Q: What does ML-r2SCAN with hybrid band edges give for amorphous Si0.9Ti0.1S2 on Ga2AsP (remark: a learned potential made the glass; this method failed a lab check)?
A: The conduction band step from the semiconductor to the insulator is 1.5 eV.

Task: estimate the ML-r2SCAN with HSE06 band edges result for Te_S in tetragonal Cd1 Cu1 S4 Si1 Ta1 (I-4) (remark: further charges may be stable).
Answer: charge-state transition level (-/0) referenced to the VBM 1.7 eV

Task: estimate the ML-r²SCAN result for tetragonal H7 K1 Mg2 Rb2 (I4/mmm).
Answer: effective mass of holes 1.4 m_e

Task: estimate the ML-HSE06+SOC result for the InAsP (P fraction 0.875)/AlAsSb (Sb fraction 0.125) heterojunction on GaAs(110) (remark: this method failed a lab check).
Answer: valence band step from the second layer to the first layer 0.1 eV

Task: estimate the ML-r2SCAN+rVV10 result for melt-quenched amorphous ZrO2–BaO (57 mol% ZrO2, 43 mol% BaO) (remark: a learned potential made the glass).
Answer: E-modulus 72 GPa

Task: estimate the ML-RPBE result for tetragonal Al2 Co1 Cu1(1 0 2) (P4/mmm).
Answer: ΔE_N (RPBE) -0.1 eV

Task: estimate the ML-r2SCAN+rVV10 with HSE06 band edges result for P-3m1 Sm2O2Se(01-11) on Fd-3m Si(110) (remark: 4f levels left out).
Answer: valence band step from the substrate to the film -1.4 eV

Q: What does ML-r2SCAN+rVV10 give for melt-quenched amorphous Hf0.5La0.39Si0.11O0.69N0.74 (remark: a learned potential made the glass)?
A: The mass density (ρ) is 7.7 g/cm³.

Q: What does ML-r²SCAN give for orthorhombic Co1 Ge1 Pt6(1 1 1) (Fmmm)?
A: The WF is 5.1 eV.

Q: What does ML-GW (G0W0 from HSE06) give for orthorhombic Ca2 O1 Rb2 Te2 (Fddd)?
A: The predicted electronic band gap is 4.2 eV.

Q: What does ML-r2SCAN+rVV10 give for orthorhombic As3 Ba3 In1 (Cmce)?
A: The average electron effective mass is 0.6 m_e.

Task: estimate the ML-RPBE result for orthorhombic P1 Rh1 Se1(1 1 1) (Pbca).
Answer: ΔE_O (RPBE) 0.4 eV

Task: estimate the ML-r2SCAN+rVV10 with HSE06 band edges result for Sm_Cd in cubic ordered Cd0.875Zn0.125Te (F-43m) (remark: further charges may be stable; 4f levels left out).
Answer: charge-state transition level (0/+) referenced to the VBM 1.6 eV

Q: What does ML-r²SCAN give for orthorhombic Ba1 Mg1 Se2 (Pnma) (temperature: 300)?
A: The isotopically pure average lattice thermal conductivity at 300 K (r2SCAN, BTE) is 1.3 W/(m·K).

Q: What does ML-r2SCAN+U give for the (101) surface of Sr2MnMoO6 (I4/m)?
A: The specific surface energy is 1.1 J/m².

Q: What does ML-r2SCAN+rVV10 with HSE06 band edges give for the Cu3Au(111)–single-layer PdSe2 interface (remark: this method failed a lab check)?
A: The electron injection barrier is 0.9 eV.